| Crystal | Symmetry | System | Method | Frequency at which the normalised accumulated lattice thermal conductivity reaches 90% [cm⁻¹] |
|---|---|---|---|---|
| MnMoTeO6 | P21212 | at 300 K | ML-r2SCAN | 221 |
| FeCdGa4Se8 | C2 | at T = 300 K | ML-r2SCAN+rVV10 | 70.4 |
| RuTi3O8 | P1 | at T = 300 K | ML-r2SCAN | 226 |
| RbCo(SeO4)2 | Pmmm | at T = 300 K | ML-r2SCAN+U | 296 |
| IrFe2Sb2(VO4)6 | R-3 | at T = 300 K | ML-r2SCAN+U | 179 |
| CaYAgSe3 | C2/m | at T = 300 K | ML-r2SCAN | 134 |
| La2Sc2Ti3GeO14 | P21 | at T = 300 K | ML-r2SCAN | 273 |
| Cu2InSnSe3S | Cm | at 300 K | ML-r2SCAN | 58.9 |
| KPrO2 | I41/amd | at T = 300 K | ML-r2SCAN | 191 |
| Cs3Si6MoP3O23 | C2/m | at 300 K | ML-r2SCAN+U | 474 |
| SrSiSeO6 | P-4m2 | at 300 K | ML-r2SCAN | 288 |
| SrCaTeSe | R3m | at T = 300 K | ML-r2SCAN+rVV10 | 108 |